Machine-learning estimates for known or invented materials (not calculations).

| Formula | Symmetry | Case | Theory | Remark | Result |
|---|---|---|---|---|---|
| platinum | - | Cd as a dilute alloying solute | ML-r2SCAN | - | solution energy referenced to the solute's elemental chemical potential -0.97 eV |
| SnCdAg2S4 | Pc, no. 7 | indium atom occupying a cadmium lattice site (InCd) | ML-HSE06 | further charges may be stable | ε(1+/0) − E_v 1.57 eV |
| crystalline HfMoC2 on amorphous HfO2 with 7 O/nm² between them | - | - | ML-r2SCAN | a learned potential made the glass; this method failed a lab check | gate electrode EWF 4.10 eV |
| melt-quenched amorphous Ge13Sb8Te47Se32 | - | - | ML-r2SCAN+rVV10 | a learned potential made the glass | energy of formation -0.03 eV atom⁻¹ |
| CrZn3Mg2Sr6Se4O24 | I4/m, no. 87 | - | ML-r2SCAN | - | bulk elastic modulus 144 GPa |
| As2H11C8N3 | P3, no. 143 | hydrogen vacancy (VH) | ML-r2SCAN+rVV10 with HSE06 band edges | further charges may be stable | ε(1+/0) − E_v 0.57 eV |
| LaMn2O4 | Ama2 | - | ML-r2SCAN+U | - | bulk elastic modulus 131 GPa |
| InP/In0.1875Al0.625Ga0.1875As, pseudomorphic on In0.5Ga0.5P(001) | - | - | ML-HSE06 with spin–orbit coupling | this method failed a lab check | valence band offset E_v(InP) − E_v(In0.1875Al0.625Ga0.1875As) -0.04 eV |
| Al3BeKSi9O24 | R3, no. 146 | - | ML-r2SCAN | - | estimated electronic band gap 5.68 eV |
| R-3m SrSn2As2(0001) on F-43m ZnS(110) | - | - | ML-r2SCAN+rVV10 with HSE06 band edges | this method failed a lab check | electron barrier height 1.14 eV |
| Th2Cu3K3S7 | Cmcm, no. 63 | copper vacancy (VCu) | ML-HSE06 | further charges may be stable | ε(1+/0) − E_v 0.08 eV |
| SrZn2As2Pt2Au7 | P2_1/c, no. 14 | - | ML-r2SCAN | - | enthalpy of formation -0.33 eV atom⁻¹ |
| CaCoMoB2 | I-4m2 | (103) surface | ML-PBEsol | - | surface energy per unit area 1.77 J m-2 |
| Pd3B/InAlP2(001) | - | - | ML-r2SCAN | - | specific interfacial energy 0.30 J m-2 |
| GaAs0.5625Sb0.4375/In0.8125Al0.1875As0.9375P0.0625 on InAs(001) | - | - | ML-HSE06 with spin–orbit coupling | this method failed a lab check | valence band offset E_v(GaAs0.5625Sb0.4375) − E_v(In0.8125Al0.1875As0.9375P0.0625) 0.52 eV |
| melt-quenched amorphous Hf0.53Mg0.47O0.846N0.456 | - | - | ML-r2SCAN | a learned potential made the glass | low-frequency dielectric constant 17.9 |
| Fe4GeB4(001) slab | Immm, no. 71 | - | ML-RPBE | - | E_ads of CH3 (RPBE) 0.68 eV |
| monolayer ZrS2 on Ag(111) | - | - | ML-r2SCAN+rVV10 | - | rigid work of separation 0.85 J m-2 |
| melt-quenched amorphous 58ZnO–42GeO2 (mol%) | - | - | ML-r2SCAN+rVV10 | a learned potential made the glass | material density 4.99 g/cc |
| MgTm | Pbcm, no. 57 | - | ML-r2SCAN | - | intrinsic resistivity at 300 K 74 μΩ-cm |
| Ba7PtLu6O18 | R-3, no. 148 | - | ML-r2SCAN | - | ε(0) 20.3 |
| Co2Si(101)/ZnAl2O4(110) | - | - | ML-r2SCAN+rVV10 with HSE06 band edges | this method failed a lab check | electron barrier height 2.56 eV |
| Zn2Cu9Si2 | I-43m, no. 217 | - | ML-r2SCAN, quasi-harmonic to first order | - | mean linear thermal expansion coefficient at 300 K from r2SCAN 18.0 10⁻⁶/K |
| C6H8N2O6 | C2/c, no. 15 | - | ML-r2SCAN+rVV10 | - | estimated electronic band gap 3.64 eV |
| Rb2S5(001)/Ta2O5(100) heterojunction | - | - | ML-r2SCAN+rVV10 with HSE06 band edges | - | valence band offset E_v(Rb2S5) − E_v(Ta2O5) 2.65 eV |
| PaCuS3 | Cmcm, no. 63 | neutral sulfur vacancy (VS), S-rich chemical potentials | ML-r2SCAN | - | defect formation enthalpy ΔH_f 2.13 eV |
| RuTl on amorphous Al2O3 | - | - | ML-r2SCAN | a learned potential made the glass | unrelaxed work of adhesion 0.30 J m-2 |
| I4/mmm La2O2Te(102) on P4/nmm BiOF(001) | - | - | ML-r2SCAN+rVV10 with HSE06 band edges | - | valence band offset E_v(La2O2Te) − E_v(BiOF) 3.65 eV |
| GaKH3(100) slab | P2_1/c, no. 14 | from the bulk band edges | ML-HSE06 | - | ionization energy 5.19 eV |
| Nd2LaAu | P4mm | - | ML-r2SCAN | - | Drude plasma frequency 3.25 eV |
| Hg3CdZn3CaS8(110) slab | P-43m, no. 215 | from the bulk band edges | ML-HSE06 | - | ionization energy 6.46 eV |
| ScRh/diamond(111) | - | - | ML-r2SCAN with HSE06 band edges | this method failed a lab check | electron barrier height 4.11 eV |